compound & symmetry & theory & estimated least direct gap with spin-orbit coupling [eV] \\
\hline
LaSnTaO$_6$ & P$\bar{3}$1c, No. 163 & ML-HSE06 & 5.21 \\
BaLaAlTe4 & #2 & ML-HSE06 & 1.60 \\
NaPb$_2$ReO$_6$ & P2$_1$/c, No. 14 & ML-HSE06 & 2.77 \\
Ni$_2$PtS$_6$ & C2/m, No. 12 & ML-r²SCAN+rVV10 & 0.49 \\
Rb$_2$NaIrF$_6$ & Fm$\bar{3}$m, No. 225 & ML-r²SCAN & 2.61 \\
Ca3In2O5Te & P4/mmm & ML-HSE06 & 1.00 \\
In$_4$Ir$_3$O$_{12}$ & P$\bar{1}$, No. 2 & ML-r²SCAN & 0.34 \\
Ca$_2$Nb$_2$O$_7$ & Cc, No. 9 & ML-GW (G0W0 from r²SCAN) & 4.86 \\
AgIn$_3$As$_2$Te$_2$ & P$\bar{4}$m2, No. 115 & ML-HSE06 & 0.24 \\
Ba$_6$N$_3$HBr$_2$ & C2, No. 5 & ML-HSE06 & 2.20 \\
ordered YBr$_{1.5}$Cl$_{1.5}$ & P$\bar{6}$, No. 174 & ML-r²SCAN+rVV10 & 3.99 \\
Rb$_2$AuGaCl$_6$ & Cm, No. 8 & ML-HSE06 & 4.65 \\
Mg$_2$ZnS$_3$ & Cc, No. 9 & ML-r²SCAN+rVV10 & 3.52 \\
ordered Sr$_{0.5}$Ca$_{0.5}$Mg$_2$Ga$_2$N$_4$ & R$\bar{3}$m, No. 166 & ML-HSE06 & 2.45 \\
HfSnO$_4$ & I4$_1$/a, No. 88 & ML-GW (G0W0 from r²SCAN) & 5.33 \\
Si$_{11}$H$_{21}$AuCl$_4$N$_2$ & P1, No. 1 & ML-HSE06 & 3.82 \\
NaGaCa$_2$Cl$_6$ & R3, No. 146 & ML-HSE06 & 5.22 \\
NaBa$_2$PaO$_5$ & Immm, No. 71 & ML-HSE06 & 4.57 \\
Cs$_2$TaSeBr$_5$ & I4mm, No. 107 & ML-HSE06 & 2.51 \\
Ca$_2$In$_2$O$_5$ & P2$_1$/c, No. 14 & ML-r²SCAN & 2.27 \\
CsLaMgBr$_6$ & P$\bar{3}$1c, No. 163 & ML-HSE06 & 5.46 \\
ordered Rb$_{0.5}$Cs$_{0.5}$LiTe & P4mm, No. 99 & ML-HSE06 & 2.79 \\
MnP$_4$O$_{12}$ & C2, No. 5 & ML-r²SCAN & 1.56 \\
K2Be3Te2 & P-1 & ML-r²SCAN+rVV10 & 1.31 \\
Fr$_2$LiLaCl$_6$ & Fm$\bar{3}$m, No. 225 & ML-r²SCAN+rVV10 & 5.11 \\
BeGe$_2$P$_2$ & P4/m, No. 83 & ML-r²SCAN+rVV10 & 0.88 \\
BaPdPt$_2$O$_6$ & Cmmm, No. 65 & ML-r²SCAN & 0.41 \\
ZnSb$_2$PS$_4$ & P1, No. 1 & ML-HSE06 & 1.73 \\
PdTlNbO6 & P42nm & ML-HSE06 & 2.19 \\
AgUO3Cl & P21/m & ML-r²SCAN+rVV10 & 1.27 \\
Pb4S(AsS4)2 & P21/c & ML-HSE06 & 2.26 \\
Ba$_5$PtAs$_2$O & Cmc2$_1$, No. 36 & ML-HSE06 & 1.08 \\